Estimated by a model fitted to DFT

crystal	functional	remark	work of separation [J/m²]
MgGeO3 (11-1) with a trigonal La2O3 (0001) overlayer	ML-predicted r2SCAN+rVV10	-	1.36
P4/mbm Hf3Si2(100) on P63/mmc Tm(0001)	ML-predicted r2SCAN+rVV10	-	3.04
P-6m2 LiPd(10-10) on R-3m Y2C(0001)	ML-predicted r2SCAN+rVV10	-	3.13
P6/mmm NbB2(0001) on F-43m BeTe(111)B	ML-predicted r2SCAN+rVV10	this method failed a lab check: work of separation	2.23
TiAl (101) deposited on NbO (110)	ML-predicted r2SCAN+rVV10	this method has passed no lab check, and failed one on pairs that react	3.19
Im-3m Nb(100) on I4/mcm Mo5Si3(100)	ML-predicted r2SCAN+rVV10	-	4.67
PbS (111) with a PtTe2 (0001) overlayer	ML-predicted r2SCAN+rVV10	this method failed a lab check: work of separation	0.38
Cmce Ba5Sb4(100) on Fm-3m LiF(100)	ML-predicted r2SCAN+rVV10	-	0.25
Co2Si (001) with a Mo3Ga (110) overlayer	ML-predicted r2SCAN+rVV10	-	4.91
Co(0001) on GeO2(101) (rutile structure)	ML-predicted r2SCAN+rVV10	this method failed a lab check: a work of adhesion's change between two substrates	1.97
rhombohedral Ga2O3 (01-12) with a NiSb2 (010) overlayer	ML-predicted r2SCAN+rVV10	this method failed a lab check: work of separation	0.68
Pm-3m NdHg(111) on Fm-3m Rb2O(110)	ML-predicted r2SCAN+rVV10	this method failed a lab check: work of separation	1.23
R-3m KErS2(10-14) on P4/nmm SrHCl(001)	ML-predicted r2SCAN+rVV10	-	0.65
Au (111) with an YbHg (110) overlayer	ML-predicted r2SCAN+rVV10	-	2.52
NdB3O6 (10-1) with a SrHg (100) overlayer	ML-predicted r2SCAN+rVV10	this method failed a lab check: work of separation	1.06
ThNiSn (110) with a Nb4N5 (001) overlayer	ML-predicted r2SCAN+rVV10	this method failed a lab check: work of separation	2.1
P63/mmc Co(0001) on Fm-3m CaTe(100)	ML-predicted r2SCAN+rVV10	this method failed a lab check: work of separation	1.2
HfW2 (111) with a HoS (100) overlayer	ML-predicted r2SCAN+rVV10	-	2.53
PaN (100) with a La2BiO2 (101) overlayer	ML-predicted r2SCAN+rVV10	-	1.69
R-3m SrCN2(01-12) on Cmm2 V2MoO8(010)	ML-predicted r2SCAN+rVV10	-	1.24
Re (0001) deposited on zinc blende-type SiC (110)	ML-predicted r2SCAN+rVV10	this method failed its lab check	4
Co2Si (001) with a Ta5Ge3 (110) overlayer	ML-predicted r2SCAN+rVV10	-	4.46
Fd-3m MgCu2(110) on I4/mmm Sr2ZnN2(110)	ML-predicted r2SCAN+rVV10	this method failed a lab check: work of separation	1.66
B6P (10-11) with a MgRh2O4 (110) overlayer	ML-predicted r2SCAN+rVV10	-	3.88